{"formula": "Fm-3m CoSi2(110) on P21/m ZrS3(001)", "xc": "ML-r²SCAN+rVV10 with HSE06 band edges", "remark": "this method failed a lab check", "electron barrier [eV]": 0.3}